AuGa5 in C2/m, #12, (40-1)-oriented surface
functional: ML-r²SCAN+rVV10
work function: 4.32 eV

IrPd2Bi2 in C2, #5, (001)-oriented surface
functional: ML-RPBE
adsorption energy of CO by RPBE: -1.38 eV